Estimated by a model fitted to DFT

Task: estimate the ML-estimated r2SCAN+rVV10 result for Pa (101)/RbN3 (001) (remark: this method failed a lab check: work of separation).
Answer: work of separation 2.7 J/m²

Q: What does ML-estimated r2SCAN+rVV10 give for P63/mcm Y5Ge3(10-10) on C2/m HgCdO2(100) (remark: this method failed a lab check: work of separation)?
A: The work of separation is 4 J/m².

Task: estimate the ML-estimated r2SCAN+rVV10 result for hexagonal YSi2 (10-10)/α-W (110).
Answer: work of separation 3.8 J/m²

Q: What does ML-estimated r2SCAN+rVV10 give for YB6 (111)/LaInO3 (110) (remark: this method failed a lab check: work of separation)?
A: The work of separation is 2 J/m².

Task: estimate the ML-estimated r2SCAN+rVV10 result for WN (0001)/ZrGe2 (001).
Answer: work of separation 4.2 J/m²

Task: estimate the ML-estimated r2SCAN+rVV10 result for Pm-3m LuPd(110) on Pm-3m YZn(111).
Answer: work of separation 2.2 J/m²

Task: estimate the ML-estimated r2SCAN+rVV10 result for CaAgP (10-10)/BaSnO3 (100).
Answer: work of separation 2.2 J/m²

Task: estimate the ML-estimated r2SCAN+rVV10 result for Pbcn W2C(010) on P-3m1 PdTe2(0001).
Answer: work of separation 2.4 J/m²

Q: What does ML-estimated r2SCAN+rVV10 give for Ta2O5 (100)/Sr3V2O8 (0001)?
A: The work of separation is 0.9 J/m².

Task: estimate the ML-estimated r2SCAN+rVV10 result for Ni (111)/SrSiO3 (10-1) (remark: this method failed a lab check: work of separation).
Answer: work of separation 0.8 J/m²

Task: estimate the ML-estimated r2SCAN+rVV10 result for Pm-3m TmTl(100) on Pbcn BiVO4(010) (remark: this method failed a lab check: work of separation).
Answer: work of separation 3.3 J/m²

Q: What does ML-estimated r2SCAN+rVV10 give for VNi3 (001)/Po (100)?
A: The work of separation is 2.4 J/m².